Cs₃Sb₁₉PbS₃₁ (C2/m) by ML-r2SCAN+rVV10 → estimated band gap Eg 1.43 eV
CuInTe2 (I-42d), Te on In's site by ML-r2SCAN+rVV10 with HSE06 band edges (remark: further charges may be stable) → acceptor ionization energy (0/-1) 0.61 eV
amorphous Si₀.₅₄Sn₀.₂₈Zr₀.₁₈O₂ by ML-r²SCAN (remark: a learned potential made the glass) → DC dielectric constant 8.2
Si₁₋ₓGeₓ (x = 0.5)/Si₁₋ₓGeₓ (x = 0.84375) heterojunction, pseudomorphic on AlP₀.₃₁₂₅Sb₀.₆₈₇₅(001) by ML-HSE06 + spin-orbit coupling (remark: this method failed a lab check) → conduction band discontinuity ΔEc (positive if higher in Si₀.₁₅₆₂₅Ge₀.₈₄₃₇₅) 0.21 eV
Ge₁₋ₓSnₓ (x = 0.0625)/AlAs heterojunction, pseudomorphic on GaAs₀.₈₁₂₅P₀.₁₈₇₅(001) by ML-HSE06 + spin-orbit coupling (remark: this method failed a lab check) → valence band discontinuity ΔEv (positive if higher in Ge₀.₉₃₇₅Sn₀.₀₆₂₅) 1.40 eV
Nb₆RuAu (Pm3̄), (111) facet by ML-r²SCAN → surface energy γ 2.57 J/m²
amorphous Al₀.₄₉Si₀.₃₁Sr₀.₂O₁.₅₅₅ by ML-r2SCAN+rVV10 (remark: a learned potential made the glass) → formation energy per atom (E_form) -3.20 eV atom⁻¹
S₂O₅F₂ (P4̄2₁c) by ML-r2SCAN+rVV10 → estimated band gap Eg 6.82 eV
Ga₂AgAs (I4̄2d) by ML-r2SCAN+rVV10 → estimated band gap Eg 0.00 eV
Zr₂Tc₂C₃ (C2/m), (201̄) facet by ML-r²SCAN → DFT-r2SCAN adsorption energy of atomic fluorine -2.26 eV
Li₄Ho₃ScTe₈ (P1) by ML-r2SCAN and r2SCAN+rVV10 → static k value 19.3
crystalline Pt₃Nb on top of Al₂O₃, with 7 O/nm² at the interface by ML-r²SCAN (remark: a learned potential made the glass) → unrelaxed work of adhesion 2.67 J/m²
cubic SrSe(100) deposited on CaFe2O4-type SrY₂O₄(001) by ML-r2SCAN+rVV10 (remark: this method failed a lab check) → work of separation per unit area 0.77 J/m²
TlScIn₂Cl₆ (P2₁/m) by ML-r2SCAN+rVV10 → formation energy -1.62 eV atom⁻¹
CrRuRh2 (Pmm2), (001) surface by ML-r²SCAN → electron work function 4.78 eV
orthorhombic PtGe₂(110) contact to rhombohedral Bi₂Se₃(0001) by ML-r2SCAN+rVV10 with HSE06 band edges (remark: this method failed a lab check) → Ec − EF at the interface -0.87 eV